Estimated by a model fitted to DFT

crystal	space group	system	theory	result
zinc-blende SiGe	-	manganese-palladium pair (Mn_{i}–Pd_{Si}), ordered alloy	ML-predicted DFT-HSE06	complex binding energy for E_F at midgap (positive = bound) 1.17 eV
monoclinic ZrO2	P21/c	Ta on Zr's site next to interstitial Cu	surrogate DFT-HSE06	complex binding energy for neutral pair from neutral constituents (positive = bound) 0.62 eV
2H-WSe2	#194	nitrogen-arsenic pair (N_{Se}–As_{Se})	ML-estimated DFT-HSE06	complex binding energy for (As_{Se}-N_{Se})′ from As_{Se}′ + N_{Se}^{×} (positive = bound) 0.08 eV
diamond (C)	-	cobalt-arsenic pair (Co_{i}–As_{C})	ML-DFT-HSE06	complex binding energy for E_F at the CBM (positive = bound) 2.17 eV
ZnSe	-	hydrogen-lutetium pair (H_{i}–Lu_{Zn})	surrogate DFT-HSE06	complex binding energy for (Lu_{Zn}-H_{i})^{••} from Lu_{Zn}^{•} + H_{i}^{•} (positive = bound) -0.24 eV
zircon-type ZrSiO4	-	vacancy-magnesium pair (v_{O}–Mg_{Zr})	estimated DFT-HSE06	complex binding energy for E_F at midgap (positive = bound) 1.92 eV
beta-Ga2O3	#12	manganese-germanium pair (Mn_{i}–Ge_{Ga})	ML-predicted DFT-HSE06	complex binding energy for (Ge_{Ga}-Mn_{i})^{••••} from Ge_{Ga}^{•} + Mn_{i}^{•••} (positive = bound) -1.12 eV
MgO	-	strontium-gallium pair (Sr_{Mg}–Ga_{Mg})	ML-estimated DFT-HSE06	complex binding energy for (Ga_{Mg}-Sr_{Mg})^{•} from Ga_{Mg}^{•} + Sr_{Mg}^{×} (positive = bound) 0.11 eV
α-SnO	#129	titanium-carbon pair (Ti_{Sn}–C_{Sn})	ML-estimated DFT-HSE06	complex binding energy for neutral pair from neutral constituents (positive = bound) 0.09 eV
low quartz (SiO2)	-	nitrogen-vacancy pair (N_{i}–v_{Si})	ML-predicted DFT-HSE06	complex binding energy for (v_{Si}-N_{i})^{×} from v_{Si}^{×} + N_{i}^{×} (positive = bound) 4.11 eV
hexagonal GeO2	-	sulfur-fluorine pair (S_{O}–F_{O})	ML-predicted DFT-HSE06	complex binding energy for Fermi level at the host's own trapped hole's level (positive = bound) -0.71 eV
InGaZnO4	P2/m	Si on Zn's site next to Ti on In's site, an ordered alloy	ML-DFT-HSE06	complex binding energy for neutral pair from neutral constituents (positive = bound) -0.47 eV
wurtzite GaN	P63mc	vacancy of N next to interstitial C	ML-predicted DFT-HSE06	complex binding energy for (v_{N}-C_{i})^{••} from v_{N}^{•} + C_{i}^{•} (positive = bound) 1.23 eV
sapphire (Al2O3)	-	yttrium-tantalum pair (Y_{Al}–Ta_{Al})	ML-DFT-HSE06	complex binding energy for (Ta_{Al}-Y_{Al})^{••} from Ta_{Al}^{••} + Y_{Al}^{×} (positive = bound) 0.21 eV
HfZrO4	#7	zinc-germanium pair (Zn_{Zr}–Ge_{Zr}), ordered alloy	surrogate DFT-HSE06	complex binding energy for (Ge_{Zr}-Zn_{Zr})^{×} from Ge_{Zr}^{×} + Zn_{Zr}^{×} (positive = bound) 0.65 eV
ZnO	-	antimony-sodium pair (Sb_{Zn}–Na_{Zn})	ML-predicted DFT-HSE06	complex binding energy for (Na_{Zn}-Sb_{Zn})^{×} from Na_{Zn}′ + Sb_{Zn}^{•} (positive = bound) 0.59 eV